compound & symmetry & case & functional & formation energy [eV] \\
\hline
Ba$_2$As$_2$S$_6$ & P2$_1$/c & neutral barium vacancy, Ba-rich & ML-r2SCAN & 8.24 \\
ordered Cd$_{0.2}$Mg$_{0.8}$Se & I-4m2 & neutral selenium vacancy, Se-rich & ML-HSE06 & 3.39 \\
InSc$_3$S$_6$ & I4$_1$/amd & neutral sulfur vacancy, S-rich & ML-r2SCAN & 2.47 \\
Zn$_5$Cu$_5$Mg$_2$ & Pmmm & neutral zinc vacancy, Zn-rich & ML-r2SCAN & 0.99 \\
VCrCs$_2$Te$_4$ & Fddd & neutral chromium vacancy, Cr-rich & ML-r²SCAN+rVV10 & 1.44 \\
SnRu$_2$B$_2$ & Cmmm & neutral boron vacancy, B-rich & ML-r2SCAN & -0.27 \\
AlCuSeS & Cc & neutral sulfur vacancy, S-rich & ML-r²SCAN+rVV10 & 3.68 \\
AsPdPtO$_5$ & P4/mmm & neutral oxygen vacancy, O-rich & ML-r2SCAN & 1.73 \\